# Surrogate-model predictions for real and hypothetical materials

[ML-r2SCAN+rVV10 with HSE06 band edges] monolayer WSSe (S side down) on Zn(0001) (remark: this method failed a lab check): electron barrier = 0.4 eV
[ML-r2SCAN+rVV10 with HSE06 band edges] CdSe [F-43m, no. 216], Tm_Cd (remark: further charges may be stable; 4f levels left out): transition level above valence band (+1/0) = 1.5 eV
[ML-hybrid DFT (HSE06)] GaAl3Sb4 [I-42m]: predicted band gap = 1.4 eV
[ML-HSE06 + SOC] Ge₀.₂₈₁₂₅Si₀.₇₁₈₇₅/Al₀.₁₈₇₅Ga₀.₈₁₂₅As₀.₇₅Sb₀.₂₅ heterojunction, coherently strained to (110)-oriented GaAs (remark: this method failed a lab check): hole barrier from the first layer into the second = -0.2 eV